ML estimates for materials that may not exist (not first-principles results):

[ML-r²SCAN] amorphous (Al2O3)0.754(BaO)0.246 (remark: a learned potential made the glass): static dielectric constant = 9.2
[ML-r²SCAN] amorphous As37In30Zn23Ge10 oxide (remark: a learned potential made the glass): static dielectric constant = 11.8
[ML-r²SCAN] amorphous As8Sb15B10S67 (remark: a learned potential made the glass): static dielectric constant = 10.9
[ML-r²SCAN] amorphous (HfO2)0.53(ZrO2)0.34(SiO2)0.13 (remark: a learned potential made the glass): static dielectric constant = 18.1
[ML-r²SCAN] amorphous In8Si48Se44 (remark: a learned potential made the glass): static dielectric constant = 11.1
[ML-r²SCAN] amorphous Hf51Zr46Zn3 oxynitride with 22% N (remark: a learned potential made the glass): static dielectric constant = 24.3
[ML-r²SCAN] amorphous Ge61Se39 (remark: a learned potential made the glass): static dielectric constant = 21.4
[ML-r²SCAN] amorphous (SnO2)0.62(ZrO2)0.246(In2O3)0.07(ZnO)0.064 (remark: a learned potential made the glass): static dielectric constant = 16.3
[ML-r²SCAN] amorphous Hf41Nb36As23 oxide (remark: a learned potential made the glass): static dielectric constant = 16.2
[ML-r²SCAN] amorphous Ge24As25P14Se37 (remark: a learned potential made the glass): static dielectric constant = 13.4
[ML-r²SCAN] amorphous Mg57Ir38B5 oxide (remark: a learned potential made the glass): static dielectric constant = 12.5
[ML-r²SCAN] amorphous (SiO2)0.436(Y2O3)0.212(HfO2)0.352 (remark: a learned potential made the glass): static dielectric constant = 12.7
[ML-r²SCAN] amorphous (In2O3)0.455(ZnO)0.374(Ga2O3)0.171 (remark: a learned potential made the glass): static dielectric constant = 14.7
[ML-r²SCAN] amorphous (TeO2)0.446(Bi2O3)0.143(PbO)0.274(TiO2)0.137 (remark: a learned potential made the glass): static dielectric constant = 23.6
[ML-r²SCAN] amorphous (Na2O)0.681(SiO2)0.319 (remark: a learned potential made the glass): static dielectric constant = 7.6
[ML-r²SCAN] amorphous Al68Si20Ge12 oxide (remark: a learned potential made the glass): static dielectric constant = 7.6